{"compound": "K2Mg3SiP4", "space_group": "Ibam, #72", "system": "neutral missing Mg atom (v_Mg), Mg-rich conditions", "method": "ML-r2SCAN+rVV10", "formation enthalpy [eV]": 3.57}
{"compound": "(132) Sn9Nb6OSe2 surface", "space_group": "Cm, #8", "method": "an ML model of the study of adsorption in HSE06 (starting from r2SCAN's structures)", "HSE06-calculated hydrogen adsorption energy ΔE_H [eV]": -0.61}